Task: estimate the ML-r2SCAN meta-GGA result for SrPt2CuGa4 (space group R-3m).
Answer: ω$_{p}$ 5.44 eV

Task: estimate the ML-r2SCAN meta-GGA result for Y$_{6}$V$_{6}$Cr$_{3}$Ge$_{5}$ (space group #143).
Answer: formation energy from the elements -0.44 eV per atom